A fitted model's guesses for real and hypothetical materials

Task: estimate the ML-r²SCAN result for monoclinic Hf2PdAl (space group P21/m, monoclinic).
Answer: fraction of incident sunlight absorbed by an opaque specimen 42.8 %